# Estimates from a network trained on simulations for possibly hypothetical materials (not calculations)

Zr<sub>0.7</sub>Ga<sub>0.3</sub>O<sub>1.85</sub> deposited on Ga<sub>2</sub>AsP was studied in ML-r2SCAN with hybrid band edges (remark: a learned potential made the glass; this method failed a lab check), where its conduction-edge offset (Zr<sub>0.7</sub>Ga<sub>0.3</sub>O<sub>1.85</sub> relative to Ga<sub>2</sub>AsP) equals 1.09 eV. Within ML-r2SCAN with hybrid band edges, Ti<sub>0.7</sub>Si<sub>0.3</sub>O<sub>2</sub> deposited on SiGe (remark: a learned potential made the glass; this method failed a lab check) is found to have a conduction-edge offset (Ti<sub>0.7</sub>Si<sub>0.3</sub>O<sub>2</sub> relative to SiGe) of 0.92 eV.